Approximate values from a learned model for materials that may not exist (not calculations).

diyttrium carbide deposited on germanium(111) was studied in ML-r²SCAN, where its interfacial energy equals -1.01 J/m².

antimony deposited on cadmium sulfide (000-1) was studied in ML-r²SCAN, where its interfacial energy equals 0.51 J/m².

PtSn on AlN(0001) was studied in ML-r²SCAN, where its interfacial energy equals 2.16 J/m².

RhBi deposited on 4H-SiC(0001) was studied in ML-r²SCAN, where its interfacial energy equals 0.87 J/m².

Within ML-r²SCAN, tantalum disilicide deposited on Cd2SeTe(001) is found to have an interfacial energy of 1.56 J/m².

tungsten diphosphide deposited on cadmium sulfide (0001) was studied in ML-r²SCAN, where its interfacial energy equals 1.36 J/m².

ErAu2 deposited on 3C-SiC(100) was studied in ML-r²SCAN, where its interfacial energy equals 1.77 J/m².

zirconium trialuminide deposited on N-terminated diamond(111) was studied in ML-r²SCAN, where its interfacial energy equals 4.26 J/m².

Within ML-r²SCAN, Pd5In3 deposited on boron phosphide (001) is found to have an interfacial energy of 1.04 J/m².

Within ML-r²SCAN, RuB2 on GaSb(001) is found to have an interfacial energy of 1.30 J/m².

VNi2 on InGaAs2(110) was studied in ML-r²SCAN, where its interfacial energy equals 0.91 J/m².

Within ML-r²SCAN, ErAu2 deposited on silicon(111), with S segregated at the interface is found to have an interfacial energy of 0.24 J/m².

Within ML-r²SCAN, V3B2 deposited on cadmium selenide (000-1) is found to have an interfacial energy of 1.20 J/m².

Within ML-r²SCAN, TiIr3 deposited on Ga2AsSb(110) is found to have an interfacial energy of 0.78 J/m².

Within ML-r²SCAN, Nb3Au on Ge(111) is found to have an interfacial energy of 0.44 J/m².

Within ML-r²SCAN, Ti3Ir deposited on 4H-SiC(000-1) is found to have an interfacial energy of 0.85 J/m².